Estimates, from a fitted model

Table. ML-estimated band gap [electron volts].
Br0.75Cl0.25 = 2.17
LiCeS₃ = 2.01
BSb₀.₈₉As₀.₁₁ = 1.43
Tb₃K₉Si₁₂O₃₂F₂ = 6.91
In₀.₀₃Al₀.₉₇N = 5.65
CsCdGeO3F = 4.33
Li₄.₅Rb₀.₅ReO₆ = 2.76
RbSrAsS4 = 2.85
Cl₀.₉₅I₀.₀₅ (Cmce, orthorhombic) = 2.77
HgCrPTe = 0.41
ScH₁₁Br₁.₅Cl₀.₅O₆ = 5.37
K₁.₉₂Li₀.₀₈ZnGeO₄ = 4.57
Be₀.₀₂Zn₀.₉₈SiAs₂ = 1.84
Cu₃As₀.₉₁Sb₀.₀₉S₄ (I4̄2m, tetragonal) = 1.21
ScKAs₂O₇ = 5.03
Mo₃Bi₂S₁₂ = 1.40
Pb0.9Sr0.1Se = 0.43
Al₃KO₅ (P2₁2₁2₁, orthorhombic) = 6.73
Ba(ScS2)2 = 2.37
YSe₀.₉₅S₀.₀₅BO₂ = 3.37
Rb₃PtIn₃S₂₅Te₉ = 1.71
Lu₂Sn₂Te₅ = 0.48
Pb₀.₉₆Ag₀.₀₄Te = 0.33
Cu₃H₂W₂O₁₀ = 2.67
TlZnSb3S6 (P21/c) = 1.81
GaSe0.27Te0.73 = 1.55
DyAgGeBi₄S₁₀ = 1.27
Ga₀.₇₂Sb₁.₂₈Te₀.₀₀₃ = 0.52
Ti₀.₉₅Fe₀.₀₅O₂ = 3.07
Ba₂Bi₀.₀₅Sm₀.₉₅InTe₅ (Cmc2₁, orthorhombic) = 1.32
GeO1.9B0.1 = 4.94
CsI₂F = 2.16